formula, space group, case, functional, remark, result
orthorhombic calcium tin oxide (CaSn2O3), #62, -, ML-DD-r2SCANH with spin-orbit coupling, -, predicted band gap 2.43 eV
glassy Y0.42B0.38Si0.2O1.6, -, -, ML-r2SCAN meta-GGA, a learned potential made the glass, static dielectric constant 10.0
glassy Ti0.69Si0.24W0.07O2.07, -, -, ML-r2SCAN meta-GGA, a learned potential made the glass, static dielectric constant 16.5
monoclinic Cs2MoSe2S, #12, -, ML-r2SCAN+rVV10, -, electron effective mass 4.1 electron masses
amorphous Si76Y24 oxynitride with 39% N, -, -, ML-r2SCAN with HSE06's shift, a learned potential made the glass; this method failed a lab check, predicted Tauc gap 4.88 eV
LaV3CrF12, P63mc, at 300 K, ML-r2SCAN+U, -, isotopically pure lattice thermal conductivity 1.71 W/(m K)
orthorhombic barium calcium aluminum oxide (BaCaAl4O8), #44, (1 0 0) surface, ML-r2SCAN meta-GGA, -, surface energy 1.56 J/m²
MgRh8As2, Immm, -, ML-r2SCAN meta-GGA, -, predicted band gap 0.00 eV